Machine-learning estimates, not calculations

wurtzite GaN, manganese replacing a gallium atom paired with phosphorus on the nitrogen site by ML-HSE06 -> fixed-charge binding energy (q = 0) 0.64 eV
monoclinic ZrO2, substitutional In on the Zr site and the Ga_Zr substitutional defect side by side by surrogate HSE06 -> charge-neutral pair binding energy 1.36 eV
wurtzite ZnO, Re on Zn's site next to interstitial Cu by ML-predicted HSE06 -> neutral complex dissociation energy -0.03 eV
wurtzite AlN, Ba_Al-V_Al complex by estimated HSE06 -> fixed-charge binding energy for Ba_Al(0) + v_Al(+1) → Ba_Al–v_Al(+1) 2.76 eV
zinc-blende SiC, nearest-neighbor pair of a Be atom at an interstitial site and Sn on the C site by estimated HSE06 -> neutral binding energy 0.56 eV
α-Al2O3, single As atom replacing O immediately neighbouring the Fe_Al substitutional defect by surrogate HSE06 -> neutral-state association energy 1.25 eV
InGaZnO4 (space group P2/m), Ag_Ga-Zn_Ga pair, an ordered alloy by ML-predicted HSE06 -> energy released by the reaction Ag_Ga(0) + Zn_Ga(-1) → Ag_Ga–Zn_Ga(-1) 0.16 eV
HfZrO4 (space group Pc), Sr on Hf's site next to Zr on Hf's site, an ordered alloy by ML-estimated HSE06 -> charge-conserving binding energy for Sr_Hf(-2) + Zr_Hf(-1) → Sr_Hf–Zr_Hf(-3) -0.18 eV
wurtzite BeO, extra, interstitial F atom beside Lu at a Be site by ML-estimated HSE06 -> binding energy (positive if they attract) (Fermi level at the conduction band's bottom) 1.78 eV
β-Ga2O3, complex of indium replacing a gallium atom and phosphorus replacing a gallium atom by ML-HSE06 -> complex binding energy with E_F at the host's own trapped hole's level 0.08 eV
bulk hexagonal BN, aluminum substituting for boron next to zirconium substituting for boron by ML-HSE06 -> binding energy (attraction positive) for Al_B(-1) + Zr_B(-1) → Al_B–Zr_B(-2) 0.67 eV
monoclinic HfO2 (space group P21/c), As_O substitution next to a Li_i interstitial by ML-predicted HSE06 -> binding energy with pair and constituents neutral 3.57 eV